* delafossite PtCoO2(01-12)/cubic PbTiO3(100) contact: ML-r2SCAN+rVV10 with HSE06 band edges (remark: this method failed a lab check) φBn 0.65 eV
* P6/mmm TaB2(10-11) on R-3m Bi2Se3(0001): ML-r2SCAN+rVV10 with HSE06 band edges (remark: this method failed a lab check) φBn -0.92 eV
* P4/mmm BaNb4O6(001) on Fm-3m NaF(100): ML-r2SCAN+rVV10 with HSE06 band edges (remark: this method failed a lab check) φBn 2.74 eV
* cubic LaMg2(111)/orthorhombic AlInN2(110) [wurtzite (10-10)] contact: ML-r2SCAN+rVV10 with HSE06 band edges (remark: this method failed a lab check) φBn 0.30 eV
* P63/m Nb3S4(10-10) on Pmc21 AlGaN2(010) [wurtzite (10-10)], fit 2: ML-r2SCAN+rVV10 with HSE06 band edges (remark: this method failed a lab check) φBn 1.84 eV
* cubic Mo3Si(110)/perovskite YScO3(001) contact: ML-r2SCAN+rVV10 with HSE06 band edges (remark: this method failed a lab check) φBn 2.67 eV
* tetragonal Pd4S(100)/orthorhombic Al4CO4(110) contact: ML-r2SCAN+rVV10 with HSE06 band edges (remark: this method failed a lab check) φBn 2.92 eV
* cubic TiN(100)/rhombohedral InGaZnO4(11-20) contact: ML-r2SCAN+rVV10 with HSE06 band edges (remark: this method failed a lab check) φBn -0.16 eV
* hexagonal PdTe(10-11)/orthorhombic BaPbO3(100) contact: ML-r2SCAN+rVV10 with HSE06 band edges (remark: this method failed a lab check) φBn -0.67 eV
* B2 PrMg(100)/monoclinic Li3TaO4(001) contact: ML-r2SCAN+rVV10 with HSE06 band edges (remark: this method failed a lab check; 4f levels left out) φBn 1.11 eV
* Fm-3m Ca(110) on P63/mmc Li3P(10-10): ML-r2SCAN+rVV10 with HSE06 band edges (remark: this method failed a lab check) φBn -0.34 eV
* cubic TiC(100)/orthorhombic CaB2O4(101) contact: ML-r2SCAN+rVV10 with HSE06 band edges (remark: this method failed a lab check) φBn 3.18 eV